Machine-learning estimates, not calculations

Pm-3m TbHg(110) on Immm Sr2PdO3(001)
functional: ML-predicted r²SCAN+rVV10
remark: this method failed a lab check: work of separation
interface separation energy: 1.4 J/m2

I4/mmm TiAl3(112) on Pm-3m K3OI(100)
functional: ML-predicted r²SCAN+rVV10
remark: this method failed a lab check: work of separation
interface separation energy: 1.9 J/m2

P63/mmc Lu(0001) on top of P21/c Co2Al9(011)
functional: ML-predicted r²SCAN+rVV10
interface separation energy: 3.3 J/m2

P-3m1 Ba3MgNb2O9(0001) on top of Fd-3m Mg2GeO4(111)
functional: ML-predicted r²SCAN+rVV10
interface separation energy: 2.9 J/m2

P63/mmc Ru(0001) on top of Fd-3m Si(100)
functional: ML-predicted r²SCAN+rVV10
remark: this method failed a lab check: work of separation
interface separation energy: 3.6 J/m2

P63/mmc PdTe(10-10) on top of Imm2 Cu2GeTe3(010)
functional: ML-predicted r²SCAN+rVV10
interface separation energy: 0.9 J/m2

P-3m1 Ti2O(0001) on top of P63/mmc Mg(10-10)
functional: ML-predicted r²SCAN+rVV10
interface separation energy: 2.5 J/m2

Pm-3m TbZn(110) on top of I4/mmm WSi2(101)
functional: ML-predicted r²SCAN+rVV10
interface separation energy: 3.1 J/m2

Pm-3m TiIr3(100) on P63/mmc Re(10-10)
functional: ML-predicted r²SCAN+rVV10
interface separation energy: 6.1 J/m2

P63/mmc Mg(0001) on top of P-3m1 TiSe2(0001)
functional: ML-predicted r²SCAN+rVV10
interface separation energy: 1 J/m2

Fm-3m CoSi2(110) on Pnma Fe3C(010)
functional: ML-predicted r²SCAN+rVV10
interface separation energy: 4.2 J/m2

Pm-3m NbIr3(110) on top of F-43m CdTe(110)
functional: ML-predicted r²SCAN+rVV10
remark: this method failed a lab check: work of separation
interface separation energy: 2.2 J/m2

R-3m Bi3Se4(0001) on top of F-43m AlSb(111)B
functional: ML-predicted r²SCAN+rVV10
remark: this method failed a lab check: work of separation
interface separation energy: 0.3 J/m2

Imm2 Cu2SnTe3(101) on top of R-3 MgPSe3(0001)
functional: ML-predicted r²SCAN+rVV10
remark: this method failed a lab check: work of separation
interface separation energy: 0.3 J/m2

P63/mcm Ta5N6(0001) on top of P-3m1 CaMg2N2(0001)
functional: ML-predicted r²SCAN+rVV10
remark: this method failed a lab check: work of separation
interface separation energy: 2.1 J/m2

R-3m PtCoO2(0001) on P63/mmc Cd(0001)
functional: ML-predicted r²SCAN+rVV10
interface separation energy: 3.6 J/m2

Pm-3m CsPbF3(110) on top of Pnma P2O5(100)
functional: ML-predicted r²SCAN+rVV10
interface separation energy: 0.5 J/m2

Pmmn TaNi3(001) on top of Pmmn CuTe(001)
functional: ML-predicted r²SCAN+rVV10
interface separation energy: 1.6 J/m2

Fd-3m ScNi2(111) on Fm-3m NdSe(100)
functional: ML-predicted r²SCAN+rVV10
interface separation energy: 2.2 J/m2

Fd-3m Ti2C(100) on top of I-4m2 KGa3(112)
functional: ML-predicted r²SCAN+rVV10
remark: this method failed a lab check: work of separation
interface separation energy: 2.1 J/m2

R-3m PtCoO2(01-12) on top of I4/m Ta4N5(100)
functional: ML-predicted r²SCAN+rVV10
interface separation energy: 2.4 J/m2

P-6m2 LiPd(10-11) on top of Pm-3m YbIn(110)
functional: ML-predicted r²SCAN+rVV10
interface separation energy: 2.1 J/m2

Fm-3m Ag(111) on P42/nmc Nb4O5(100)
functional: ML-predicted r²SCAN+rVV10
interface separation energy: 2.2 J/m2

P63/mmc Hf(10-11) on F-43m InAs(110)
functional: ML-predicted r²SCAN+rVV10
remark: this method failed a lab check: work of separation
interface separation energy: 2.3 J/m2